Estimated by a model fitted to DFT

| Crystal | Symmetry | Case | Functional | Migration barrier [eV] |
|---|---|---|---|---|
| Au | Fm-3m | Fe migration by the vacancy mechanism, fcc, on Au's site, paired with a vacancy of Au | estimated r2SCAN | 0.65 |
| C | Fd-3m | Pt migration by the interstitial mechanism, diamond-cubic, charge +2 | ML-estimated r2SCAN | 3.46 |
| tetragonal zirconium oxide | - | interstitial aluminum (Al_i) diffusion, q=+3 | ML-estimated r2SCAN | 2.06 |
| magnesium monoxide | - | oxygen-vacancy-assisted migration of oxygen-site phosphorus, q=+1 | ML-r2SCAN | 3.11 |